Estimated by a model fitted to DFT

We ran ML-predicted r2SCAN+rVV10 on Pm-3m FeNi3(110) on I-42d AgGaTe2(110) (remark: this method failed a lab check: work of separation) and found that its interface separation energy is 2.25 J m⁻². We ran ML-predicted r2SCAN+rVV10 on hexagonal Hf5Ge3(10-10) on a body-centered cubic Ta(100) substrate and found that its interface separation energy is 4.35 J m⁻².